A machine-learned model estimated all of the following values to approximate the stated functional; they are not calculations or measurements. Some random noise has been added.

Our ML-estimated hybrid DFT (HSE06) estimate of the binding energy (separated minus paired, all defects neutral) for 1L WS$_2$ with an empty S lattice site sitting right next to an extra C atom on the monolayer is about 3.2 eV.
Within ML-estimated hybrid DFT (HSE06), the binding energy (positive if they attract) (between neutral defects) for the complex formed by H at the O position and Ni in an interstitial position (H_O–Ni_i) in monoclinic zirconia comes to 2.3 eV.
Method: ML-estimated hybrid DFT (HSE06); property: pair binding energy; structure: the centre in 1L MoSe$_2$ resulting from the capture of an adsorbed Al atom by a vacancy left by a missing Se atom (remark: all defects neutral); value: about 3.0 eV.
For the TiN(001)/Mo-terminated CuAl2-type Mo$_2$B(001) junction incorporating a sheet density of 1.1e15 H atoms per cm² (remark: not checked against measurements), ML-estimated DFT (r2SCAN) gives the relaxed interfacial work of separation as 0.6 J m-2.
Evaluating the dopant segregation energy (best interface site relative to the semiconductor interior, negative if the interface is preferred) for B at a site normally held by Si at the Si(111) face beneath a layer of Zr$_5$Ge$_3$ (remark: an idealized interface) with ML-estimated DFT (r2SCAN) gives -1.25 eV.
The ML-estimated hybrid DFT (HSE06) prediction for the pairing energy (energy released on pairing) for neutral pair from neutral constituents of a hydrogen–oxygen defect pair (H_i–O_N) in GaN is 1.43 eV.
For Cr at the Si position complexed with Sr at the Si position (Cr_Si–Sr_Si) in zinc-blende Si0.5Ge0.5 (alloy in an ordered configuration), the binding energy (neutral defects, energy released on pairing) at the ML-estimated hybrid DFT (HSE06) level of theory is 0.94 eV.
Checked the ML-estimated DFT (r2SCAN) segregation energy (final minus initial energy as the dopant leaves the semiconductor interior for the best interface site) for one Ti atom in an interstitial position in the interfacial region of Cu/Si(100) (remark: an idealized interface) and got -1.2 eV.
Estimated interfacial dopant segregation energy for the VN (rock salt)/Si(110) interface with the S_i defect (remark: an idealized interface) (ML-estimated DFT (r2SCAN)): about -2.22 eV.
Next is a cluster of one Al and three S substituted next to a vacancy in diamond cubic elemental silicon, where ML-estimated hybrid DFT (HSE06) puts the vacancy-dopant cluster binding energy (amount by which the neutral cluster lies below all its isolated neutral parts) at 9.4 eV.
For the binding energy (positive if they attract) (between neutral defects) for P(Si)-Zr(i) in zinc-blende SiGe (modeled as an ordered alloy), the ML-estimated hybrid DFT (HSE06) value is 0.8 eV.
